Estimates, from a fitted model

Columns: ML-estimated atomic volume Ω [Å³ per atom]; ML-estimated enthalpy of formation [eV/atom]
In2NO17P4Zr2 is 14.36 -2.61
ClMnO2Sb is 17.63 -1.64
Br6Cl2ISb is 34.4 -0.43
monoclinic DyLiO12Sb4 (C2/c, #15) is 11.99 -2.06
CrPS is 15.76 -0.67
CrN2Y is 11.33 -1.32
K4O6 is 17.85 -1.09
Gd4O15Si3Y2 is 12.94 -3.71
GeMg3 is 20.6 -0.22
ClNbO2 is 17.43 -2.48
As6HgH6N2Cl2O is 17.02 -0.29
AlErSc is 23.3 -0.42
orthorhombic B6BrCsNa2O10 (Pnma, #62) is 13.18 -2.57
Cl12DyGa3 is 29.5 -1.69
PtSmTl is 22.4 -0.85
CrCsH3MoO8 is 14.73 -1.67
monoclinic GaH6KNi2 (P21/c, #14) is 9.97 -0.15
monoclinic Cd0.4Ba0.6H6O3F3 (P21/c, #14) is 10.03 -1.68
GdLi3N6O18 is 11.88 -1.03
Co5As2 is 12.24 -0.16
Bi2In4O9 is 13.84 -1.66
NiO6Rb2 is 16.46 -0.96
Na3Nb2H10CCl2O11 is 11.63 -1.63
Gd2O7SbSc is 12.76 -3.26